compound, symmetry, case, theory, remark, (+1/0) thermodynamic transition level above the valence band edge [eV]
SrCa₂P₂, P3̄m1, point defect O_P, ML-HSE06, further charges may be stable, 1.91
Th3Si7Sb3Ir6, P42/mmc, Th on Ir's site, ML-r2SCAN with HSE06 band edges, further charges may be stable, 0.60
GeAsTe, Pnna, point defect Br_Te, ML-HSE06, further charges may be stable, 1.20
Lu₆MoO₁₂, R3̄, point defect Hᵢ, ML-r2SCAN with HSE06 band edges, further charges may be stable, 2.61